Rough figures, taken from calculations and perturbed at random.

In this work, the solute partitioning energy from germanium into Si0.5Ge0.5 for In in place of Ge or Si at the interface of Si0.5Ge0.5 on Ge(001) (1.55×10¹⁴ per cm²) (remark: the alloy is an ordered stand-in) at the approximate HSE06 hybrid DFT level is 0.18 eV.
The approximate HSE06 hybrid DFT value of the solute partitioning energy from germanium into GaAs for the fluorine interstitial defect at the interface formed by GaAs on the (001) face of germanium (1.55×10¹⁴ per cm²) is -0.2 eV.
Turning to H in an interfacial interstitial site of the Ge-on-Si(001) heterostructure (1.69×10¹⁴ per cm²), the approximate HSE06 hybrid DFT impurity energy in bulk germanium relative to bulk silicon amounts to about 0.1 eV.
With the approximate HSE06 hybrid DFT functional, the solute partitioning energy from silicon into Si0.5Ge0.5 for substitutional Tl on Ge or Si sites at the Si0.5Ge0.5/Si(001) interface (1.69×10¹⁴ per cm²) (remark: the alloy is an ordered stand-in) works out to about -0.40 eV.
Question: For O replacing N at the interface between Al0.25Ga0.75N and the GaN(0001) substrate (2.85×10¹⁴ per cm²), what is the impurity energy difference (Al0.25Ga0.75N bulk minus GaN bulk) in approximate HSE06 hybrid DFT? Answer: 0.0 eV.
For Ge substituting for Al or Ga at the Al0.25Ga0.75As/GaAs(001) interface (1.56×10¹⁴ per cm²), the impurity energy difference (Al0.25Ga0.75As bulk minus GaAs bulk) at the approximate r2SCAN meta-GGA level of theory is -0.01 eV.
The table lists the approximate HSE06 hybrid DFT solute partitioning energy from silicon into Si0.5Ge0.5 for substitutional N on Ge or Si sites at the Si0.5Ge0.5/Si(111) interface (1.95×10¹⁴ per cm²) (remark: another sort of site lies lower; the alloy is an ordered stand-in) as 0.13 eV.
